Estimates from a network trained on simulations

* Y3TlC in Pm-3m: ML-r2SCAN bulk modulus B0 83 GPa
* Mn2Sb2As5O15 in Cm: ML-r2SCAN bulk modulus B0 27.2 GPa
* Sr2AuZn2 in C2/m: ML-r2SCAN bulk modulus B0 36.6 GPa
* Zn3In2S6 in R3: ML-r2SCAN+rVV10 bulk modulus B0 49.6 GPa
* LiIrO2 in P6_3/mmc: ML-r2SCAN+rVV10 bulk modulus B0 157 GPa
* Y6GeSe5 in C2/m: ML-r2SCAN bulk modulus B0 78 GPa
* TaSn3Sb3Au10 in P4/nmm: ML-r2SCAN bulk modulus B0 94 GPa
* KPd4S2Br4 in P-42m: ML-r2SCAN bulk modulus B0 23.8 GPa